## MgTe (P6_3/mmc), Li at the Mg position
ML-r2SCAN+rVV10 with HSE06 band edges results
remark: further charges may be stable
charge-state transition level (+/0) referenced to the VBM: 0.0 eV

## VTc2Ga (Fm-3m), (1 1 1)-oriented surface
ML-r2SCAN+rVV10 results
surface energy: 3.0 J/m^2